These calculated values have been blurred a little, so none is exact.

If you need the ΔE vs. main interface site (Si site, atomic layer 5 of Si) for a substitutional Sn impurity (Ge or Si site) at the Si$_{0.75}$Ge$_{0.25}$-on-Si(110) interface (1.19 × 10¹⁴ atoms per square centimeter) (remark: the alloy is an ordered stand-in), approximate r2SCAN gives 0.04 eV.
System: N on O's site next to Zr on Sc's site in cubic Sc2O3 (Ia-3); functional: approximate HSE06; binding energy E$_b$ (N$_\text{O}^{+2}$ + Zr$_\text{Sc}^{+1}$ ⇌ (N$_\text{O}$–Zr$_\text{Sc}$)$^{+3}$, energy cost of separating the pair): about -0.4 eV.
Within approximate HSE06, the metastable double donor level (+2/+1) below E$_c$ for a carbon–vacancy defect pair (C$_\text{As}$–V$_\text{As}$) in GaAs comes to about 1.7 eV.
For a system consisting of S on O's site next to S on O's site in beta-Ga2O3 (C2/m), the approximate HSE06 binding energy E$_b$ (n-type limit, E$_F$ = E$_c$, energy cost of separating the pair) is about 0.04 eV.
The free energy change per solute atom on segregation from the bulk to grain boundaries for the Ni impurity in Rh at T = 450 K, according to approximate r2SCAN, is -0.1 eV.
If you need the conduction band offset ΔE$_c$ (positive if lower in the first layer) for the interface of In$_{0.1875}$Al$_{0.3125}$Ga$_{0.5}$P with Zn$_{0.125}$Mg$_{0.875}$S$_{0.875}$Te$_{0.125}$ on MgS(110) (remark: this method failed a lab check: barrier for electrons), approximate HSE06 + spin-orbit coupling gives about 0.07 eV.
For a system consisting of an indium–yttrium defect pair (In$_\text{Hf}$–Y$_\text{Hf}$) in monoclinic HfO$_2$ (remark: the host may rearrange around In_Hf–Y_Hf(0)), the approximate r2SCAN transition level (0/-2) above E$_v$ is 0.6 eV.
According to approximate HSE06, the migration energy along [0 0 1] for interstitial indium (In$_\text{i}$) diffusion in rutile SnO$_2$ (P4$_2$/mnm, 3+ charge state) equals about 0.6 eV.
We report the approximate HSE06 binding energy E$_b$ (neutral defects, energy cost of separating the pair) for a nitrogen–tantalum defect pair (N$_\text{O}$–Ta$_\text{Sn}$) in rutile SnO$_2$ as about 1.39 eV.
Within approximate HSE06, the migration energy for two-dimensional diffusion in the (0 0 1) plane for interstitial iron (Fe$_\text{i}$) diffusion in ordered zinc-blende InGaAs$_2$ (P-4m2, 1+ charge state, unpaired electrons: 3) (remark: The search reached its limit of time before it had tried every likely hop, so a lower path is likelier than usual) comes to 0.18 eV.
We consider F on Te's site next to a vacancy of Cd in zinc-blende CdTe (F-43m), for which the approximate r2SCAN binding energy E$_b$ (F$_\text{Te}^{+1}$ + V$_\text{Cd}^{0}$ ⇌ (F$_\text{Te}$–V$_\text{Cd}$)$^{+1}$, energy cost of separating the pair) is about 0.7 eV.
The entry for V$_\text{Ta}$-mediated Si$_\text{Ta}$ diffusion in bcc Ta (Im-3m) records the approximate r2SCAN migration barrier for 3D diffusion as about 0.94 eV.
With approximate r2SCAN, the E$_{seg}$,min for Pt in Au at 850 K is 0.01 eV.
